Surrogate-model predictions

At the ML-HSE06 level, a complex of a vacant Hf site and Ba substituting for Hf (VHf–BaHf) in monoclinic hafnium oxide (remark: shallow levels aren't counted) shows a transition level above valence band (0/-2) of 1.79 eV.
According to surrogate HSE06, interstitial C next to interstitial Co in diamond cubic Si [Fd-3m] (remark: shallow levels aren't counted) has a transition level above valence band (0/-1) of 0.87 eV.
At the surrogate HSE06 level, a complex of Li substituting for Al and Ca substituting for Al (LiAl–CaAl) in α-alumina (remark: shallow levels aren't counted) shows a transition level above valence band (-1/-2) of 2 eV.
At the surrogate HSE06 level, a complex of Fe in an interstitial position and a vacant Si site (Fe_i–Va_Si) in alpha-quartz silica (remark: shallow levels aren't counted) shows a transition level above valence band (-2/-3) of 6.74 eV.